# Neural-network predictions

When C$_{6}$H$_{9}$N$_{3}$S$_{3}$ (P6$_{3}$/m) is calculated with ML-DFT-HSE06, the high-frequency dielectric constant ε$_{∞}$ is 3.03.

We ran ML-DFT-r2SCAN on YIn5(BO3)6 (P-3) and found that its high-frequency dielectric constant ε$_{∞}$ is 3.45.

We ran ML-DFT-HSE06 on AgCrTeSe (P3$_{2}$21) and found that its high-frequency dielectric constant ε$_{∞}$ is 13.8.

When ordered Sr$_{1.5}$Ca$_{0.5}$UO$_{5}$ (Pbcn) is calculated with ML-DFT-HSE06, the high-frequency dielectric constant ε$_{∞}$ is 3.63.

When VIn$_{2}$NiO$_{7}$ (Cmm2) is calculated with ML-DFT-HSE06, the high-frequency dielectric constant ε$_{∞}$ is 6.03.

We ran ML-DFT-HSE06 on SrLa$_{2}$InBiO$_{7}$ (I2$_{1}$2$_{1}$2$_{1}$) and found that its high-frequency dielectric constant ε$_{∞}$ is 4.40.

When AgInSeS (Pca2$_{1}$) is calculated with ML-DFT-r2SCAN, the r2SCAN-calculated ε$_{inf}$ is 7.26.

When Ba$_{2}$GeF$_{8}$ (C2/m) is calculated with ML-DFT-r2SCAN, the r2SCAN-calculated ε$_{inf}$ is 2.19.

We ran ML-DFT-HSE06 on KTa3O6(SeO3)2 (P-3m1) and found that its high-frequency dielectric constant ε$_{∞}$ is 3.74.

We ran ML-DFT-HSE06 on Sr$_{4}$Po$_{3}$O (P2/c) and found that its high-frequency dielectric constant ε$_{∞}$ is 5.73.

When LaBa$_{3}$Bi$_{3}$ (R$\bar{3}$) is calculated with ML-r2SCAN and r2SCAN+rVV10, the high-frequency dielectric constant ε$_{∞}$ is 10.4.

When YTiO$_{3}$ (P2$_{1}$) is calculated with ML-DFT-HSE06, the high-frequency dielectric constant ε$_{∞}$ is 4.71.